A fitted model's guesses for known or invented materials (not calculations)

formula & symmetry & method & formation energy from the elements [eV atom⁻¹] \\
\hline
hexagonal BeF$_4$KLi & P6$_3$ & ML-DFT-r2SCAN & -3.35 \\